Rough figures, taken from calculations and perturbed at random

| crystal | space group | system | method | remark | result |
|---|---|---|---|---|---|
| HfZrO4 | Pc | N_O substitution, an ordered alloy | approximate HSE06 | the host may rearrange around N_O(+5); N_O(+5) may not be converged | transition level for +5/+3 relative to the VBM 0.76 eV |
| wurtzite GaN | - | F-on-N substitution immediately neighbouring one In atom in place of a host Ga atom | approximate HSE06 | - | E(+2/0) − E_VBM 2.16 eV |